Machine-learning estimates, not calculations

ML-predicted HSE06 predicts that substitutional In complexed with substitutional Pd in diamond cubic elemental silicon (Fd-3m) has a binding energy (positive if they attract) (between neutral defects) of 1.21 eV.